Estimates for ideal, clean interfaces

When a cubic ZrRh<sub>3</sub>(111)/wurtzite-derived Zn<sub>2</sub>PN<sub>3</sub>(100) junction is calculated with ML-predicted r2SCAN+rVV10 (remark: this method failed a lab check: work of separation), the work of separation is 2.28 J/m².
We ran ML-predicted r2SCAN+rVV10 on a tetragonal WSi<sub>2</sub>(101)/rhombohedral Bi<sub>2</sub>Te<sub>3</sub>(0001) junction (remark: this method failed a lab check: work of separation) and found that its work of separation is 0.5 J/m².
We ran ML-predicted r2SCAN+rVV10 on a face-centered cubic Pb(100)/cubic ZrIr<sub>3</sub>(100) junction and found that its work of separation is 2.91 J/m².
When a cubic HfN(100)/cubic RuSi(100) junction is calculated with ML-predicted r2SCAN+rVV10 (remark: this method failed a lab check: work of separation), the work of separation is 3.66 J/m².
We ran ML-predicted r2SCAN+rVV10 on Zr(0001) on ZrC(001) (rock salt structure) (remark: this method has passed no lab check, and failed one on pairs that react) and found that its work of separation is 3.04 J/m².
We ran ML-predicted r2SCAN+rVV10 on a tetragonal CuInSe<sub>2</sub>(101)/cubic Ge(111) junction and found that its work of separation is 1.16 J/m².
We ran ML-predicted r2SCAN+rVV10 on a cubic YB<sub>6</sub>(111)/cubic SrHg(110) junction and found that its work of separation is 1.21 J/m².
When a C15 PrPt<sub>2</sub>(110)/body-centered cubic W(110) junction is calculated with ML-predicted r2SCAN+rVV10, the work of separation is 4.08 J/m².
We ran ML-predicted r2SCAN+rVV10 on a hexagonal Hf(10-10)/TiSi<sub>2</sub>(001) (Fddd) junction and found that its work of separation is 3.8 J/m².
When a tetragonal ZrH<sub>2</sub>(101)/hexagonal BN(0001) junction is calculated with ML-predicted r2SCAN+rVV10 (remark: this method failed a lab check: work of separation), the work of separation is 0.38 J/m².
When a CaCu5-type YCo<sub>5</sub>(0001)/body-centered cubic V(110) junction is calculated with ML-predicted r2SCAN+rVV10, the work of separation is 5.23 J/m².
When a monoclinic Ta<sub>6</sub>S(10-1)/monoclinic ScNbO<sub>4</sub>(010) junction is calculated with ML-predicted r2SCAN+rVV10 (remark: this method failed a lab check: work of separation), the work of separation is 1.81 J/m².
We ran ML-predicted r2SCAN+rVV10 on a tetragonal Nb<sub>5</sub>Te<sub>4</sub>(100)/orthorhombic MoGe<sub>2</sub>(101) junction and found that its work of separation is 0.93 J/m².
We ran ML-predicted r2SCAN+rVV10 on a tetragonal TiAlN<sub>2</sub>(001) [rock salt (100)]/MgCu2-type YPt<sub>2</sub>(100) junction and found that its work of separation is 2.36 J/m².
When a tetragonal MnAl(201)/orthorhombic Cu<sub>3</sub>Ge(001) junction is calculated with ML-predicted r2SCAN+rVV10, the work of separation is 2.61 J/m².
When P6322 Ni3N(11-21) on Pmmn RuB2(100) is calculated with ML-predicted r2SCAN+rVV10, the work of separation is 4.09 J/m².
We ran ML-predicted r2SCAN+rVV10 on a B2 TbZn(110)/L12 ScRh<sub>3</sub>(111) junction and found that its work of separation is 3.44 J/m².
We ran ML-predicted r2SCAN+rVV10 on a trigonal Ta<sub>2</sub>C(0001)/cubic HoTl(110) junction and found that its work of separation is 3.27 J/m².
When a CuAu-type NbIr(101)/rhombohedral RbErO<sub>2</sub>(0001) junction is calculated with ML-predicted r2SCAN+rVV10 (remark: this method failed a lab check: work of separation), the work of separation is 0.36 J/m².
When Cu<sub>3</sub>Au(111) on a MoSi<sub>2</sub>(101) substrate is calculated with ML-predicted r2SCAN+rVV10 (remark: this method has passed no lab check, and failed one on pairs that react), the work of separation is 3.15 J/m².
When a hexagonal Be(0001)/rhombohedral La<sub>2</sub>GeI<sub>2</sub>(0001) junction is calculated with ML-predicted r2SCAN+rVV10 (remark: this method failed a lab check: work of separation), the work of separation is 0.27 J/m².
We ran ML-predicted r2SCAN+rVV10 on a bct In(001)/MgCu2-type HfMo<sub>2</sub>(100) junction and found that its work of separation is 3.13 J/m².
When a hexagonal Re(10-11)/Cu3Au-type HfIr<sub>3</sub>(110) junction is calculated with ML-predicted r2SCAN+rVV10, the work of separation is 6.08 J/m².
We ran ML-predicted r2SCAN+rVV10 on a cubic Mo<sub>3</sub>Ge(100)/Chevrel-phase Mo<sub>3</sub>Te<sub>4</sub>(10-11) junction and found that its work of separation is 2.25 J/m².
We ran ML-predicted r2SCAN+rVV10 on Ir(001) on Ti-ended CaTiO3(010) (orthorhombic perovskite structure) (remark: this method failed a lab check: a work of adhesion's change between two substrates) and found that its work of separation is 2.13 J/m².
When La(001) on a KBr(110) substrate is calculated with ML-predicted r2SCAN+rVV10 (remark: this method failed a lab check: a work of adhesion's change between two substrates), the work of separation is 0.47 J/m².
We ran ML-predicted r2SCAN+rVV10 on an orthorhombic ScGe(001)/NaCl-type KI(100) junction (remark: this method failed a lab check: work of separation) and found that its work of separation is 0.49 J/m².
We ran ML-predicted r2SCAN+rVV10 on Pt(001) on W2C(101) (ζ-Fe2N structure) (remark: this method has passed no lab check, and failed one on pairs that react) and found that its work of separation is 4.91 J/m².
When Pnma NiSi(111) on P6/mmm TaB2(10-12) is calculated with ML-predicted r2SCAN+rVV10, the work of separation is 3.96 J/m².
We ran ML-predicted r2SCAN+rVV10 on a tetragonal Nb<sub>5</sub>Se<sub>4</sub>(100)/cubic PbSe(110) junction (remark: this method failed a lab check: work of separation) and found that its work of separation is 0.36 J/m².
When a cubic HfRu(110)/TiO<sub>2</sub>(101) (I4<sub>1</sub>/amd) junction is calculated with ML-predicted r2SCAN+rVV10 (remark: this method failed a lab check: work of separation), the work of separation is 2.15 J/m².
When a tetragonal ZrAl<sub>3</sub>(001)/cubic NaF(100) junction is calculated with ML-predicted r2SCAN+rVV10 (remark: this method failed a lab check: work of separation), the work of separation is 0.36 J/m².